These calculated values have been blurred a little, so none is exact

{"compound": "α-Al2O3", "system": "calcium on the aluminum site next to zinc at an aluminum site", "method": "approximate HSE06", "complex binding energy for total charge -1 [eV]": 0.77}
{"compound": "4H-SiC", "system": "O atom occupying a C site next to P replacing a Si atom", "method": "approximate HSE06", "pair binding energy at total charge +2 [eV]": 0.73}
{"compound": "zinc-blende GaAs", "system": "Be occupying one Ga site and one As atom in place of a host Ga atom on neighbouring sites", "method": "approximate HSE06", "energy released by the reaction As_Ga(+1) + Be_Ga(-1) → As_Ga–Be_Ga(0) [eV]": 0.4}
{"compound": "diamond cubic Si", "space_group": "Fd-3m", "system": "In_Si substitution paired with a C atom at an interstitial site", "method": "approximate HSE06", "neutral-state association energy [eV]": 1.53}